Estimated by a model fitted to DFT

| Formula | Symmetry | System | Method | Remark | Result |
|---|---|---|---|---|---|
| θ-Al2O3 | C2/m | vacancy of O next to interstitial Cu | estimated HSE06 | - | binding energy (positive if they attract) (v_O(0) + Cu_i(0) → v_O–Cu_i(0)) 2.07 eV |
| 4H-SiC | P63mc | vacancy-mediated nitrogen diffusion on the silicon sublattice, -1 charge state | estimated r2SCAN | - | migration barrier 6.33 eV |
| wurtzite GaN | - | gallium-site strontium neighboring gallium-site tin | surrogate HSE06 | shallow levels aren't counted | transition level above valence band (+1/0) 0.36 eV |
| baddeleyite-type HfO2 | - | hafnium-site tin neighboring hafnium-site beryllium | estimated HSE06 | - | binding energy (positive if they attract) (Be_Hf(-2) + Sn_Hf(-2) → Be_Hf–Sn_Hf(-4)) -0.16 eV |
| ordered Hf0.5Zr0.5O2 | Pc | zirconium-site tantalum neighboring hafnium-site tantalum, ordered alloy | ML-estimated HSE06 | - | binding energy (positive if they attract) (Fermi level at the conduction band's bottom) -0.57 eV |
| Si-I | - | vanadium interstitial neighboring the iron interstitial | estimated HSE06 | - | binding energy (positive if they attract) (Fe_i(0) + vanadium_i(0) → Fe_i–vanadium_i(0)) 0.74 eV |
| cubic Sc2O3 | Ia-3 | F on O's site next to Ge on Sc's site | ML-HSE06 | shallow levels aren't counted | transition level above valence band (+2/0) 3.61 eV |
| bixbyite In2O3 | - | interstitial oxygen neighboring indium-site beryllium | ML-HSE06 | shallow levels aren't counted | transition level above valence band (+1/0) 1.37 eV |
| β-Si3N4 | P63/m | nitrogen-site sulfur neighboring silicon-site iron | surrogate HSE06 | - | binding energy (positive if they attract) (Fermi level at mid-gap) 1.29 eV |
| β-Ga2O3 | C2/m | beryllium interstitial neighboring gallium-site tantalum | ML-HSE06 | shallow levels aren't counted | transition level above valence band (+2/0) 3.99 eV |
| α-quartz SiO2 | P3221 | fluorine interstitial neighboring oxygen-site sulfur | ML-HSE06 | - | binding energy (positive if they attract) (S_O(+2) + F_i(+1) → S_O–F_i(+3)) 2.83 eV |
| rutile TiO2 | - | titanium-site phosphorus neighboring titanium-site aluminum | ML-estimated HSE06 | - | binding energy (positive if they attract) (Fermi level at mid-gap) 0.18 eV |
| zircon-type ZrSiO4 | I41/amd | interstitial antimony (Sb_{i}) diffusion, +3 charge state | ML-estimated r2SCAN | - | migration barrier 1.53 eV |
| rhombohedral LiTaO3 | R3c | interstitial nickel (Ni_{i}) diffusion, +3 charge state | estimated r2SCAN | - | migration barrier 1.78 eV |
| cubic BAs | F-43m | cobalt interstitial neighboring boron-site scandium | ML-HSE06 | - | binding energy (positive if they attract) (Fermi level at the valence band's top) 0.32 eV |
| sinoite (Si2N2O) | - | silicon-site tin neighboring oxygen-site chlorine | ML-HSE06 | shallow levels aren't counted | transition level above valence band (+1/-1) 3.71 eV |
| diamond-cubic Ge | Fd-3m | interstitial titanium (Ti_{i}) diffusion, neutral | ML-estimated r2SCAN | - | migration barrier 1.2 eV |
| BN | F-43m | boron-site strontium neighboring boron-site magnesium | ML-HSE06 | - | binding energy (positive if they attract) (Fermi level at mid-gap) -0.55 eV |
| cubic CdTe | - | manganese interstitial neighboring cadmium-site yttrium | ML-predicted HSE06 | - | binding energy (positive if they attract) (Y_Cd(+1) + Mn_i(+1) → Y_Cd–Mn_i(+2)) -0.15 eV |
| wurtzite AlN | P63mc | interstitial beryllium (Be_{i}) diffusion, neutral | ML-predicted HSE06 | - | migration barrier 1.42 eV |
| molybdenite (MoS2) | P63/mmc | molybdenum-site tungsten neighboring molybdenum-site niobium | ML-HSE06 | - | binding energy (positive if they attract) (between neutral defects) -0.13 eV |
| zinc-blende InP | - | phosphorus-site selenium neighboring indium-site aluminum | ML-estimated HSE06 | - | binding energy (positive if they attract) (between neutral defects) -0.05 eV |